Estimates from a network trained on simulations for known or invented materials.

Formula  Symmetry  Method  Birefringence at long wavelengths
Gd1 La3 O14 Zr4  R-3m, no. 166  ML-r²SCAN shifted to the HSE06 gap  0.0074
As2 Fr3 K1 Na2  P3m1, no. 156  ML-r²SCAN+rVV10 shifted to the HSE06 gap  0.100